Predictions of a model fitted to DFT for real and hypothetical materials (not first-principles results).

We ran ML-r2SCAN on amorphous SiO2/HfO2 with an oxide layer of Y, at 10.9×10¹⁴ cations/cm² (remark: a learned potential made the glass; this method failed a lab check; the HfO2 is largely crystalline) and found that its shift in threshold voltage is -0.389 V.
When the amorphous SiO2/HfO2 interface modified by an oxide layer of 50 at.% Sm and 50 at.% V on a cation basis is calculated with ML-r2SCAN (remark: a learned potential made the glass; this method failed a lab check; the HfO2 is largely crystalline), the shift in threshold voltage is -0.288 V.